Estimates, from a fitted model

ML-estimated band gap [electronvolts]:
LiNi0.85Cu0.15O2, 0.56
CsCuB3O6, 3.07
Sr2Ta0.2Nb0.8InO6, 3.66
Sr0.99Ca0.01F2 (space group Fm-3m, #225), 10.84
Ba3Bi(SbO4)3, 3.10
Zn0.75Mg0.25Fe2O4, 1.95
CsGdMgSe3, 3.21
TlAgS0.9Se0.1, 1.05
Y1.64Al0.36O3, 6.09
Sc2H6Te3O12, 4.35
Cs2GeS3, 3.29
Nb2Se3O11, 3.66
Rb4PbCl6, 4.30
Ca0.59Mg2.41N2, 3.15
In8S3.47Te11.53, 1.18
Pt0.97S1.3Se0.7, 0.86
ordered GaSi0.5Sn0.5S3, 2.45
KNbS2O9, 3.61
BaY0.37Gd0.63Mn2O5, 1.63
CaAu2I2Br10O34, 2.76
Ga0.9Hg0.1Sb0.95Te0.05, 0.59
Cs0.95GdK0.05CdTe3, 2.09
Rb2CdGe3Se8, 2.24
Ga0.75In0.25Sb (space group F-43m, #216), 0.50